compound & space group & case & theory & remark & result \\
\hline
IrTe2/Ga2AsSb(001) Schottky junction & - & - & ML-r²SCAN & - & interface energy 0.53 J/m² \\
Al9Cd4Ga3As12Se4 & P-1, no. 2 & - & ML-r²SCAN+rVV10 & - & B_0 64 GPa \\
TaMn6Pd & Amm2, no. 38 & (120) surface & ML-r²SCAN & - & γ_surf 1.85 J/m² \\
LaRh2/6H-SiC(0001) Schottky junction & - & - & ML-r²SCAN with HSE06 band edges & this method failed a lab check & E_c − E_F at the interface 1.33 eV \\
La4Mg3Al4CuGe8 & Cmmm, no. 65 & - & ML-r²SCAN & - & formation energy per atom -0.55 eV atom⁻¹ \\
gallium(II) sulfide & P6_3/mmc, no. 194 & interstitial magnesium atom & an ML model of the study of a defect (r²SCAN+rVV10, against HSE06's band edges) & further charges may be stable & formation energy of the defect with the Fermi level at mid-gap, under growth conditions that favour it 1.82 eV \\
Pnma SrRuO3(101) on Aem2 Bi2TeO5(100) & - & - & ML-r²SCAN+rVV10 with HSE06 band edges & this method failed a lab check & E_c − E_F at the interface 1.02 eV \\
Ga5Al7O17 & Cm, no. 8 & (041) surface & ML-r²SCAN+rVV10 & - & γ_surf 1.44 J/m² \\
BaZrO3 & I4/mcm & Si on O's site, in the growth that favours it most & ML-r²SCAN with HSE06 band edges & further charges may be stable & ΔH_f (E_F = E_VBM + E_g/2) 2.64 eV \\
As(0001)/monolayer Bi2Se3 junction & - & - & ML-r²SCAN+rVV10 with HSE06 band edges & this method failed a lab check & E_c − E_F at the interface -0.67 eV \\
ordered HfAl0.5Ga0.5 & P4/mmm, no. 123 & (100) surface & ML-r²SCAN & - & electron work function 4.09 eV \\
ordered Mg0.75Zn0.25Pd & I4/mmm, no. 139 & (110) surface & ML-RPBE & - & RPBE-calculated adsorption energy E_ads for CO -0.73 eV \\
selenium hexafluoride & Pnma, no. 62 & - & ML-DD-r²SCANH with spin-orbit coupling & - & estimated band-gap energy 11.14 eV \\
FeZn2Ga & Immm, no. 71 & zinc hopping between interstitial positions, path: the easiest & ML-r²SCAN on a learned potential's paths & - & migration energy barrier 0.13 eV \\
hafnium lanthanum aluminum oxynitride glass (La/(Hf+La+Al) = 0.44, Al/(Hf+La+Al) = 0.11, N/(N+O) = 0.18) & - & - & ML-r²SCAN & a learned potential made the glass & zero-frequency dielectric constant 22.1 \\
Zn2B2O5 & P2/c, no. 13 & - & ML-r²SCAN & - & estimated band-gap energy 3.85 eV \\